formula & space group & system & method & remark & result \\
\hline
Ca6HfRe9Pd2 & R3 & - & ML-r2SCAN & - & shear modulus 44.9 GPa \\
SrBeGe & P63/mmc & - & ML-r2SCAN & - & free-carrier plasma frequency 1.71 eV \\
MgZnTe2 & Pmc21 & point defect V_Zn^{0}, Zn-rich & ML-r2SCAN+rVV10 & - & energy of formation 3.07 eV \\
melt-quenched amorphous 40.3Ga2O3–31ZnO–14.7In2O3–14SnO2 (mol%) & - & - & ML-r2SCAN & a learned potential made the glass & dielectric constant κ (static) 13.1 \\
MgSi(BO3)2 & R-3 & - & ML-r2SCAN+U & - & bulk modulus B_0 184 GPa \\
CaSc4VS7 & Imma & (211)-oriented surface & ML-r2SCAN+rVV10 & - & work function φ 3.53 eV \\
ZrSc2TaPt4 & C2/m & - & ML-r2SCAN & - & estimated energy gap 0.00 eV \\
melt-quenched amorphous Te38Se62 & - & - & ML-r2SCAN+D3 & a learned potential made the glass & E_form 0.07 eV atom⁻¹ \\